NiLa2Si3 (#69); ML-r²SCAN; ħω of the lowest plasmon: 14.0 eV
AgAu6Ca2 (#12); ML-r²SCAN; width of the hyperbolic frequency range: 0.000 eV
Sn2Cu8VZr5 (#6); ML-r²SCAN; arithmetic mean of the phonon frequencies: 153 cm-1
Na2NiInF7 (Pnma); ML-r²SCAN+U; ΔE to next VB (same spin): 0.001 eV